Estimates from a network trained on simulations for real and hypothetical materials (not calculations)

We ran ML-r2SCAN+rVV10 with HSE06 band edges on Pt3Sn(111)/Ti-terminated calcium titanate (010) (orthorhombic perovskite structure) and found that its n-type barrier height is 0.9 eV.
We ran ML-r2SCAN+rVV10 with HSE06 band edges on gallium(010)/molybdenum trioxide (100) (molybdite structure) and found that its n-type barrier height is 0.3 eV.
When Nb(110) on CaWO4(001) (scheelite structure) is calculated with ML-r2SCAN+rVV10 with HSE06 band edges, the n-type barrier height is 1.1 eV.
We ran ML-r2SCAN+rVV10 with HSE06 band edges on Ce(111) on HfSiO4(101) (zircon structure) and found that its n-type barrier height is 2.4 eV.
When iridium(111)/boron nitride (110) (zinc blende structure) is calculated with ML-r2SCAN+rVV10 with HSE06 band edges, the n-type barrier height is 3.3 eV.
We ran ML-r2SCAN+rVV10 with HSE06 band edges on molybdenum(110)/lanthanum indate (001) (orthorhombic perovskite structure) and found that its n-type barrier height is 0.8 eV.
When palladium(001)/Mg-terminated potassium magnesium fluoride (001) (cubic perovskite structure) is calculated with ML-r2SCAN+rVV10 with HSE06 band edges, the n-type barrier height is 5.1 eV.
We ran ML-r2SCAN+rVV10 with HSE06 band edges on osmium(0001)/calcium carbonate (10−14) (calcite structure) and found that its n-type barrier height is 3.9 eV.
When palladium(001)/zirconium silicate (100) (zircon structure) is calculated with ML-r2SCAN+rVV10 with HSE06 band edges, the n-type barrier height is 2.6 eV.
We ran ML-r2SCAN+rVV10 with HSE06 band edges on gold(111)/magnesium gallate (001) (spinel structure) and found that its n-type barrier height is 2.3 eV.
When nickel(111)/cadmium fluoride (110) (fluorite structure) is calculated with ML-r2SCAN+rVV10 with HSE06 band edges, the n-type barrier height is 0.7 eV.
When tantalum(110)/Sr-terminated strontium stannate (010) (orthorhombic perovskite structure) is calculated with ML-r2SCAN+rVV10 with HSE06 band edges, the n-type barrier height is -0.3 eV.